Estimated by a model fitted to DFT

1. tetragonal dititanium nitride (110)/orthorhombic Pd₂B(110) interface: ML-estimated r2SCAN+rVV10 W_sep 4.41 J/m^2
2. M'-GdTaO₄(001)/rhombohedral iridium trifluoride (01-12) interface: ML-estimated r2SCAN+rVV10 W_sep 1.9 J/m^2
3. P42/mnm Ti2N(110) on I4/mmm WSi2(101): ML-estimated r2SCAN+rVV10 W_sep 4.58 J/m^2
4. rhombohedral Ti₈C₅(0001)/orthorhombic calcium hydride (001) interface: ML-estimated r2SCAN+rVV10 (remark: this method failed a lab check: work of separation) W_sep 2.05 J/m^2